Estimates, from a fitted model

# ML-estimated volume per atom [Å³ per atom]; ML-estimated volume modulus [GPa]; ML-estimated T_m [K]
Cs2Mn3Ge12O18: 16.85, 55, 1166
Yb$_3$In$_3$Sb$_2$Au$_{0.5}$Ag$_{0.5}$: 26.2, 53, 1188
BF$_3$H$_6$S$_2$Te$_{13}$: 23.0, 18.8, 521
AlCdGaSe4: 25.4, 42.6, 1317
orthorhombic barium calcium vanadium oxide (BaCaV$_2$O$_7$) (Pnma): 14.83, 54, 1357
TeH$_2$RbO$_3$F$_3$: 14.13, 22.0, 603
Ba6C5N: 27.4, 30.1, 1229
Mn2S: 13.95, 86, 1392